Compound & Symmetry & Case & Functional & Remark & Result \\
\hline
a-Al$_{0.57}$Si$_{0.26}$La$_{0.17}$O$_{1.51}$N$_{0.08}$ & - & - & ML-r2SCAN meta-GGA & a learned potential made the glass & estimated band gap (tail states included) 3.79 eV \\
AlLuO$_3$ & R3c & - & ML-r2SCAN meta-GGA & without LO-TO splitting & highest Γ-point phonon frequency 739 cm-1 \\
amorphous Co85B8Zr7 & - & - & ML-r2SCAN meta-GGA & a learned potential made the glass & ρ 8.48 g/cm3 \\
nickel monoaluminide (110)/titanium dioxide (101) (rutile structure) & - & - & ML-r2SCAN+rVV10 with HSE06 band edges & - & Schottky barrier to the conduction band 0.39 eV \\
YNdO$_3$ & Pnma & - & ML-r2SCAN+U and HSE06 & - & high-frequency relative permittivity 3.97 \\
Be in Cu at 650 K & - & - & ML-r2SCAN meta-GGA & - & grain-boundary segregation free energy ΔG$_{seg}$ -0.40 eV \\
P-3m1 MgCl2(0001) on R-3m RbPrSe2(0001) & - & - & ML-r2SCAN+rVV10 & this method failed a lab check & work of separation 0.12 J m-2 \\
InNiBaO$_4$ & P2/c & - & ML-r2SCAN+U+rVV10 & - & bulk elastic modulus 119 GPa \\
Hf & P6$_3$/mmc & Cu in dilute solid solution & ML-r2SCAN meta-GGA & - & dissolution energy from the elemental solute 0.66 eV \\
C8H7CuBrN3 & P-1 & - & ML-r2SCAN+rVV10 & - & m$_e$* 5.3 mₑ \\
Ni$_3$Sn$_4$ (20-1) on top of magnesium fluoride (101) & - & - & ML-r2SCAN+rVV10 with HSE06 band edges & this method failed a lab check & Schottky barrier to the conduction band 3.05 eV \\
a-Ge$_{41}$Si$_{13}$Te$_{10}$Se$_{36}$ (at.%) & - & - & an ML model of a learned potential & - & ρ 4.37 g/cm3 \\
Y2SBr4 & Cc & - & ML-r2SCAN and HSE06 & - & high-frequency relative permittivity 3.76 \\
Sb & R-3m & Ru in dilute solid solution & ML-r2SCAN+rVV10 & - & dissolution energy from the elemental solute 1.32 eV \\
NiCaS$_2$ & Pmmn & - & ML-optB86b-vdW & - & formation energy per atom -1.24 eV/atom \\
Zn$_8$Ta$_5$ & C2/m & Zn vacancy diffusion, ion charge: -2, path: the easiest & ML-r2SCAN on a learned potential's paths & - & activation energy for migration 0.58 eV \\